This document contains no calculations or measurements, only machine-learned estimates of what each named method would give. Some random noise has been added.

Our surrogate HSE06 hybrid DFT estimate of the association energy (> 0 is attractive) for neutral defects for a complex of an interstitial Li atom and an interstitial Cl atom in monoclinic ZrO₂ (No. 14) is about 3.9 eV.
Applied to the Na-Mo pair (Na$_{\mathrm{i}}$–Mo$_{\mathrm{Hf}}$) in monoclinic hafnium oxide, surrogate HSE06 hybrid DFT gives the binding energy (positive if they attract) (between neutral defects) as about 4.36 eV.
Question: For Ba on La's site next to C on O's site in hexagonal La2O3 (P-3m1), what is the binding energy (positive if they attract) (between neutral defects) in surrogate HSE06 hybrid DFT? Answer: -0.05 eV.
For a Cr–Na defect pair (Cr_i–Na_i) in zinc blende ZnSe, the binding energy (neutral defects, isolated defects minus complex) at the surrogate HSE06 hybrid DFT level of theory is 0.7 eV.
When nickel at an interstitial site neighboring vanadium at an interstitial site in rhombohedral LaAlO3 (R-3c) is treated with surrogate HSE06 hybrid DFT, the binding energy (positive if they attract) (between neutral defects) is 0.67 eV.
Entry for a Ta interstitial complexed with a substitutional P impurity at the B site in zinc-blende BN: surrogate HSE06 hybrid DFT binding energy for neutral pair from neutral constituents (> 0 is attractive) = -0.1 eV.
The surrogate HSE06 hybrid DFT result for the complex binding energy for neutral pair from neutral constituents (positive if bound) of the beryllium–oxygen complex (Be_Zn–O_i) in cubic ZnTe is 1.3 eV.
In the case of Cu on W's site next to Zr on W's site in 2H-WSe2 (P63/mmc), the binding energy E_b (neutral pair from neutral constituents, energy released on pairing) from surrogate HSE06 hybrid DFT is 0.46 eV.
Surrogate HSE06 hybrid DFT | interstitial B next to interstitial F in zinc-blende ZnSe (F-43m) | complex binding energy (neutral defects, energy cost of separating the pair) | 3.4 eV
Result for the complex formed by sulfur-site silicon and sulfur-site bismuth in cubic zinc(II) sulfide, surrogate HSE06 hybrid DFT level, pairing energy (energy released on pairing) for neutral defects: about 1.7 eV.
Turning to Bi on Ce's site next to Se on O's site in ceria (CeO2) (Fm-3m), the surrogate HSE06 hybrid DFT E_bind for neutral defects (isolated defects minus complex) amounts to 0.34 eV.
Surrogate HSE06 hybrid DFT complex binding energy (neutral defects, energy cost of separating the pair) for a vacancy of Zn next to Si on Zn's site in InGaZnO4 (P2/m, an ordered alloy): 4.20 eV.
For Mn on B's site next to W on B's site in BN (F-43m), we find the surrogate HSE06 hybrid DFT binding energy (positive if they attract) (between neutral defects) to be 1.05 eV.
